Formula & Space group & Case & Theory & Result \\
\hline
BeGeAsP & I212121 & at 300 K & ML-r2SCAN meta-GGA & median velocity of the phonons responsible for heat conduction 3.2 km s⁻¹ \\
rhombohedral KGdS$_2$ & R$\bar{3}$m & - & ML-r2SCAN meta-GGA & elastic stiffness constant C$_{44}$ 29 GPa \\
P3121 BeF2(10-10) on P42/mmc PtS(110), fit 3 & - & - & ML-r2SCAN+rVV10 with HSE06 band edges & ΔE$_c$ (BeF$_2$ relative to PtS) 3.9 eV \\
InSeF & P4/nmm & (101) surface & ML-r2SCAN meta-GGA & position of filled surface states above the valence band edge 0.30 eV \\
trigonal BaV$_4$ZnTcO$_{13}$ & P$\bar{3}$m1 & temperature: 300 K & ML-r2SCAN meta-GGA & heat-capacity-weighted anharmonic phonon linewidth as a percentage of frequency 2.9 \\
trigonal BaNb$_2$F$_{11}$ & P$\bar{3}$1m & - & ML-r2SCAN meta-GGA & total DOS at the Fermi energy 0.25 per eV per atom \\
C16H12MnBr2O4 & P-1 & - & ML-r2SCAN+rVV10 & bulk modulus of elasticity 12 GPa \\
monoclinic C$_{12}$H$_{20}$N$_2$OSi & P2$_1$ & - & ML-r2SCAN+rVV10 & valence band DOS mass 9 m₀ \\
CaLaAu & P4/nmm & - & ML-r2SCAN meta-GGA & rms Fermi velocity ⟨v_F²⟩^(1/2) 3.6 ×10⁵ m/s \\
triclinic ZnIn$_2$S$_2$Se$_2$ & P1 & - & ML-r2SCAN+rVV10 & lattice vibrational free energy at 200 K 5 meV/atom \\
MnCuC & R-3m & - & ML-r2SCAN meta-GGA & abs((N_↑ − N_↓)/(N_↑ + N_↓)) at E$_F$ 1 % \\
monoclinic NH$_4$Cd(HPO$_4$)(H$_2$PO$_4$) & P2$_1$/c & - & ML-r2SCAN+rVV10 & valence band DOS mass 10 m₀ \\